Surrogate-model predictions

Compound & Symmetry & System & Functional & Association energy (Nb$_{\mathrm{Hf}}^{4-}$ + H$_{\mathrm{i}}^{-}$ -> (Nb$_{\mathrm{Hf}}$–H$_{\mathrm{i}}$)$^{5-}$, positive means attraction) [eV] \\
\hline
orthorhombic HfO$_2$ (hafnium oxide) & Pca2$_1$, orthorhombic & Nb–H complex (Nb$_{\mathrm{Hf}}$–H$_{\mathrm{i}}$) & ML-predicted HSE06 hybrid DFT & 0.02 \\